Estimates for ideal, clean interfaces

film of I-42d CuBSe₂(101) on Pnma CaSnO₃(001) by estimated r2SCAN+rVV10 => work of separation 1.32 J/m²